Estimates for ideal, clean interfaces

We ran surrogate r2SCAN+rVV10 on the ditungsten boride (101) (I4/mcm)/platinum silicide (011) (Pnma) interface and found that its work of separation is 4.1 J m-2.
We ran surrogate r2SCAN+rVV10 on the Ta2Ni(110) (I4/mcm)/Sb2Te(0001) (P-3m1) interface and found that its work of separation is 3 J m-2.
We ran surrogate r2SCAN+rVV10 on platinum(111) in contact with Zr-terminated orthorhombic perovskite-type strontium zirconate (101) (remark: this method failed a lab check: a work of adhesion's change between two substrates) and found that its work of separation is 1.4 J m-2.
We ran surrogate r2SCAN+rVV10 on the neodymium monotelluride (100) (Fm-3m)/AuZn(110) (Pm-3m) interface and found that its work of separation is 1.3 J m-2.
When I4/mmm La2BiO2(101) on R-3m RbYS2(10-11) is calculated with surrogate r2SCAN+rVV10 (remark: this method failed a lab check: work of separation), the work of separation is 0.9 J m-2.
We ran surrogate r2SCAN+rVV10 on the Nb2AlC(0001) (P6_3/mmc)/Ag2BaSnS4(100) (I222) interface (remark: this method failed a lab check: work of separation) and found that its work of separation is 2.8 J m-2.
We ran surrogate r2SCAN+rVV10 on gallium(010) in contact with ruthenium diboride-type ruthenium diboride (210) (remark: this method has passed no lab check, and failed one on pairs that react) and found that its work of separation is 2.4 J m-2.
We ran surrogate r2SCAN+rVV10 on the Ti3AlN(110) (Pm-3m)/phosphorus pentoxide (100) (Pnma) interface (remark: this method failed a lab check: work of separation) and found that its work of separation is 3.4 J m-2.
When the germanium selenide (100) (Pnma)/platinum disulfide (0001) (P-3m1) interface is calculated with surrogate r2SCAN+rVV10, the work of separation is 0.3 J m-2.
We ran surrogate r2SCAN+rVV10 on Fd-3m Ge(100) on R-3m TlSbTe2(10-14) and found that its work of separation is 0.9 J m-2.
When Fm-3m Ag(100) on P42/mnm V8N(100) is calculated with surrogate r2SCAN+rVV10, the work of separation is 3.2 J m-2.
We ran surrogate r2SCAN+rVV10 on the chromium nitride (100) (Fm-3m)/iron diselenide (101) (Pnnm) interface and found that its work of separation is 0.9 J m-2.
When the palladium(100) (Fm-3m)/Zr3Si(100) (P4_2/n) interface is calculated with surrogate r2SCAN+rVV10, the work of separation is 4.8 J m-2.
When the molybdenum diboride (10-11) (R-3m)/tin(100) (I4_1/amd) interface is calculated with surrogate r2SCAN+rVV10, the work of separation is 2.5 J m-2.
We ran surrogate r2SCAN+rVV10 on the LaGa2(10-12) (P6/mmm)/niobium iron antimonide (110) (F-43m) interface (remark: this method failed a lab check: work of separation) and found that its work of separation is 2.4 J m-2.
When the lanthanum oxyfluoride (001) (P4/nmm)/manganese(II) oxide (100) (Fm-3m) interface is calculated with surrogate r2SCAN+rVV10, the work of separation is 1.1 J m-2.
When the ZrIr3(100) (Pm-3m)/ZrRu(111) (Pm-3m) interface is calculated with surrogate r2SCAN+rVV10, the work of separation is 5.1 J m-2.
When P63/mmc C(0001) on P63mc ZnO(0001)A is calculated with surrogate r2SCAN+rVV10 (remark: this method failed a lab check: work of separation), the work of separation is 0.4 J m-2.
We ran surrogate r2SCAN+rVV10 on Fm-3m ErAs(100) on P4/mmm TaRu(101) and found that its work of separation is 2.5 J m-2.
We ran surrogate r2SCAN+rVV10 on the Ni5Ge3(110) (C2)/diiridium phosphide (110) (Fm-3m) interface and found that its work of separation is 3.2 J m-2.
When P-6m2 WC(10-10) on Fm-3m SrF2(110) is calculated with surrogate r2SCAN+rVV10 (remark: this method failed a lab check: work of separation), the work of separation is 0.5 J m-2.
When the YCuS2(001) (Pnma)/RbHoS2(11-20) (R-3m) interface is calculated with surrogate r2SCAN+rVV10, the work of separation is 0.5 J m-2.
We ran surrogate r2SCAN+rVV10 on the bismuth iridate (111) (Fd-3m)/iron(110) (Im-3m) interface and found that its work of separation is 3.1 J m-2.
When the iron rhodium (110) (Pm-3m)/Ta5B6(111) (Cmmm) interface is calculated with surrogate r2SCAN+rVV10, the work of separation is 4.2 J m-2.